crystal  symmetry  method  rigidity modulus [GPa]
CoZn2Si  P2_1, no. 4  ML-r2SCAN meta-GGA  73